Rough figures, taken from calculations and perturbed at random.

Question: For diffusion of interstitial Ca in monoclinic HfO<sub>2</sub> (q=+2), what is the upper bound on the migration barrier (in all three dimensions) in approximate DFT-r2SCAN? Answer: about 2.8 eV.
What does approximate DFT-HSE06 give for the binding energy (positive if they attract) (between neutral defects) of O on N's site next to a vacancy of N in beta-Si3N4 (P63/m) (remark: the host may rearrange around O_N(0))? about 2.36 eV.
Going by approximate DFT-HSE06, the metastable transition level above valence band (+3/+2) for F on O's site next to a vacancy of O in rutile SnO2 (P42/mnm) should be about 2.0 eV.
For a 4H-SiC channel with an a-Zr<sub>0.8</sub>Y<sub>0.2</sub>O<sub>1.9</sub> dielectric (remark: a learned potential made the glass; this method failed a lab check: barrier for electrons), we find the approximate r²SCAN with hybrid band edges electron barrier to be about 0.6 eV.
What does approximate r²SCAN+rVV10 with HSE06 band edges give for the hole barrier from the lower sheet into the upper of SrFI on MoTe2 (remark: this method failed a lab check: barrier for holes)? 2.16 eV.
In the case of P-3m1 SrMg2N2(0001) on Fm-3m NaI(100), the valence offset (film less substrate) from approximate r²SCAN+rVV10 with HSE06 band edges is 2.49 eV.
The table lists the approximate r²SCAN+rVV10 with HSE06 band edges hole barrier for a L12 ThRh<sub>3</sub> (111)/trigonal ZrS<sub>2</sub> (0001) Schottky contact (remark: this method failed a lab check: a barrier's change between two metals on one substrate) as 2.07 eV.
Modelling a substitutional B impurity (Al or In site) at the In<sub>0.5</sub>Al<sub>0.5</sub>As/InP(001) interface (1.43·10¹⁴ at./cm²) with approximate DFT-r2SCAN, one finds that the partition energy (inside In0.5Al0.5As less inside InP) is about 0.24 eV.
Based on approximate DFT-HSE06, the binding energy (positive if they attract) (between neutral defects) for antisite C on the Si sublattice next to a Cl substitutional on C in 4H-SiC (P6<sub>3</sub>mc, No. 186) (remark: C_Si–Cl_C can rearrange into a lower defect) is estimated at 2.51 eV.
The approximate r²SCAN+rVV10 with HSE06 band edges prediction for the hole barrier from the lower sheet into the upper of 1L-MoSeS/1L-SnSe<sub>2</sub> (remark: this method failed a lab check: barrier for holes) is about -0.5 eV.
For an oxygen divacancy in anatase (TiO<sub>2</sub>) (remark: the host may rearrange around v_O–v_O(+3); at or just beyond a band edge in HSE06), the transition level above valence band (+4/+3) at the approximate DFT-HSE06 level of theory is about 3.45 eV.
With exchange and correlation described by approximate r²SCAN with HSE06 band edges, the electron barrier for the 6H-SiC (000-1)–PdSn<sub>3</sub> interface (remark: this method failed its lab check) is 2.82 eV.
With approximate r²SCAN with HSE06 band edges, the electron barrier for Pt on AlGaN2(000-1) (remark: this method failed its lab check) is about 1.80 eV.
Method: approximate r²SCAN+rVV10 with HSE06 band edges; property: electron barrier; structure: a cubic NbO (100)/cubic Rb<sub>2</sub>O (100) Schottky contact (remark: this method failed a lab check: a barrier's change between two metals on one substrate); value: about 2.02 eV.
